Estimates, from a fitted model

For each compound: ML-estimated H_V [GPa]; ML-estimated fusion temperature [K]; ML-estimated mean atomic volume [Å³]; ML-estimated thermal conductivity [W/(m K)]; ML-estimated bulk modulus B [gigapascals]
Bi2CSe is 1.26 811 24.9 2.3 43.5
TaNiZr is 8.4 1739 17.09 11 162
Mn2ScSi2 is 6.8 1787 14.35 18 127
Si2As2O is 5.7 1253 20.2 7.1 37.5
CTi0.3V0.7 is 35.1 2907 9.50 29 270
Ru2Nb is 6.9 2174 14.98 22 275
AsNO is 5.2 846 14.89 12 39.4
BMo3 is 16.3 2480 12.90 39 298
Rh7Al16Gd6 is 6.2 1638 17.80 11 111
CrDyB4 is 24.8 2472 9.86 13 217
NbSc2GdO7 is 8.9 2174 12.26 1.3 158
Ti2SiC is 5.3 2329 12.76 38 179
Ir2InS is 5.6 1531 16.64 11 155
MoAl5Y3Dy2O18 is 11.4 1885 11.28 2.8 173
ZnMgGe2O6 is 9.4 1629 10.88 5.1 130
La2Pb is 1.54 1717 34.0 2.8 46.3
Sn2S5 is 2.13 931 23.1 2.5 27.5
Pm-3m ScRh3B0.43C0.57 is 7.7 1852 13.25 19 220
Au0.931Pd2.061Si0.0002Al0.0078 is 1.46 1561 15.38 75 188
Ga2SiSrS6 is 5.00 1287 22.0 1.0 45.9
Tl3PS3 is 0.498 641 26.1 0.45 21.0
As2CdS7Tl6 is 0.56 686 26.3 0.37 22.6
Ti3Ru5 is 5.4 2009 14.41 17 232
Gd3CaSi8 is 5.8 1671 19.06 14 84